| Crystal | Space group | Method | Remark | Result |
|---|---|---|---|---|
| orthorhombic Mo₂Pd₅Mg | Pbam | ML-DFT (r2SCAN) | - | plasma frequency 3.2 eV |
| amorphous 65.1ZnO·20.6MgO·7.4Ga₂O₃·6.9In₂O₃ | - | ML-DFT (r2SCAN) | a learned potential made the glass | zero-frequency dielectric constant 12 |
| C dissolved in W at 800 K | - | ML-DFT (r2SCAN) | - | grain-boundary segregation free energy ΔG_seg -2.8 eV |
| Al2Cu4Ir3Pd2Au3 | P3m1 | ML-DFT (r2SCAN) | - | bulk modulus 194 GPa |